| Compound | Space group | Case | Theory | Remark | Result |
|---|---|---|---|---|---|
| monoclinic sodium tantalum oxide (NaTa3O8) | C2/c, monoclinic | Na_Ta + Ta_Na antisite pair, charge: 0 | ML-r2SCAN | - | swap energy ΔE_swap for two nearby atoms 3.28 eV |
| BAs(001) contacted by TaRu | - | - | ML-r²SCAN with HSE06 band edges | this method failed a lab check | Ec − EF at the interface 1.28 eV |
| CsMn(CO3)F | P-1 | - | ML-r²SCAN+U | - | mh 17.0 m₀ |
| single-layer SnSe2 in contact with ZrN(100) | - | - | ML-r²SCAN+rVV10 with HSE06 band edges | this method failed a lab check | Ec − EF at the interface 0.00 eV |
| ZnO(0001) contacted by Y2C | - | - | ML-r2SCAN | - | interface energy per unit area -6.81 J/m2 |
| tetragonal Zn4GeN4 | P4_2/nmc, tetragonal | Vac_Ge, at the allowed chemical potentials that minimize its formation energy | ML-r²SCAN with HSE06 band edges | further charges may be stable | defect formation energy E^f for a mid-gap Fermi level 4.02 eV |
| AcCu3 | Pnnm | - | ML-r²SCAN+rVV10 | - | rigidity modulus 23.9 GPa |
| orthorhombic Ge3Pd2Bi2(112) | Immm, orthorhombic | - | ML-r2SCAN | - | E_vac − EF 4.29 eV |
| SrLaScZrSe6 | Pc | - | ML-r2SCAN | - | high-frequency dielectric constant 8.5 |
| monoclinic calcium gallium germanide (Ca2GaGe3) | Cm, monoclinic | - | ML-r2SCAN | - | incompressibility 54 GPa |
| CdSe(10-10) (P6_3mc) deposited on Ag2GeS3(100) (Cmc2_1) | - | - | ML-r²SCAN+rVV10 | this method failed a lab check | work of separation per unit area 0.34 J/m2 |
| amorphous Hf66Al20La10Si4 oxide | - | - | ML-r2SCAN | a learned potential made the glass | static k value 17.1 |
| monoclinic Zn3Sn2Hg21Bi14Sb32 | P2_1/m, monoclinic | - | ML-r²SCAN+rVV10 | - | formation energy 0.02 eV per atom |
| Mn2SbTe4 | C2/m | - | ML-r2SCAN | - | rigidity modulus 15.9 GPa |
| GeO2(100) (P4_2/mnm)/BiVO4(110) (C2/c) heterostructure | - | - | ML-r²SCAN+rVV10 with HSE06 band edges | - | VBO (GeO2 relative to BiVO4) -1.94 eV |
| Nb2Ru6Si | Fm-3m | (100) surface | ML-r²SCAN+rVV10 | - | surface energy per unit area 3.14 J/m2 |